# Approximate values from a learned model for materials that may not exist (not first-principles results)

Formula & Space group & System & Method & Remark & Result \\
\hline
ordered HgSe$_{0.25}$S$_{0.75}$ & C2 & neutral vacant sulfur site (VS), S-rich & ML-r2SCAN & - & defect formation energy 1.3 eV \\
amorphous Ge43Ti27Ta24La6 oxide & - & - & ML-r2SCAN with HSE06's shift & a learned potential made the glass; this method failed a lab check & predicted optical band gap E$_g$ from the Tauc plot 4.6 eV \\
a-La$_{0.69}$Si$_{0.26}$Bi$_{0.05}$O$_{1.226}$N$_{0.269}$ & - & - & ML-r2SCAN+rVV10 & a learned potential made the glass & formation energy per atom (E$_{form}$) -3.1 eV atom⁻¹ \\
Pr$_{24}$Ti$_3$Co$_{16}$Ag$_7$ & P4/mmm & - & ML-r2SCAN & 4f levels left out & predicted VBM–CBM gap 0.0 eV \\
Ba0.5Pb0.5ZrO3/PbZrO3 on PrScO3(001) & - & - & an ML model of a dielectric-dependent hybrid + SOC & this method failed a lab check & conduction band offset of the second layer with respect to the first layer -0.6 eV \\
R-3m As(0001) on F-43m GaSb(110), fit 2 & - & - & ML-r2SCAN+rVV10 & this method failed a lab check & work of separation 0.3 J m⁻² \\
Ca$_2$Pd$_5$Zn$_4$ & P4/mmm & - & ML-r2SCAN & - & shear modulus 37 GPa \\
gallium phosphide/Mg$_{0.25}$Zn$_{0.75}$S, strained to Zn$_{0.5625}$Mg$_{0.4375}$S (001) & - & - & ML-HSE06 + SOC & this method failed a lab check & valence band offset of the first layer with respect to the second layer 1.3 eV \\
Mg$_3$ZnCu$_2$Se$_5$ & Imma & antisite selenium on the zinc sublattice (SeZn) & ML-DD-RSH-CAM & further charges may be stable & ε(+/0) − E$_v$ 0.4 eV \\
HfTiMnN$_3$ & R$\bar{3}$ & neutral vacant nitrogen site (VN), N-rich & ML-r2SCAN & - & defect formation energy 2.3 eV \\
LiPO$_3$NH$_3$ & C2/m & native nitrogen interstitial (N$_{\mathrm{i}}$) & ML-HSE06 & further charges may be stable & ε(0/-) − E$_v$ 3.6 eV \\
amorphous Sb86Al14 oxide & - & - & an ML model of a learned potential & - & mass density ρ$_m$ 4.3 g/cc \\
Fm$\bar{3}$m nickel disilicide (110)/P2$_1$/m zirconium trisulfide (001) Schottky contact & - & - & ML-r2SCAN+rVV10 with HSE06 band edges & this method failed a lab check & Φ$_{Bn}$ 0.2 eV \\
titanium nitride (001) coating on rock salt-structured potassium chloride (001) & - & - & ML-r2SCAN+rVV10 with HSE06 band edges & - & Φ$_{Bn}$ 1.7 eV \\
LaScO$_5$ & C222 & - & ML-r2SCAN+rVV10 & - & predicted VBM–CBM gap 2.8 eV \\
Mg$_2$GeO$_4$ & Imma & antisite germanium on the magnesium sublattice (GeMg), in the growth that favours it most & ML-r2SCAN with HSE06 band edges & further charges may be stable & formation energy with the Fermi level at midgap -0.7 eV \\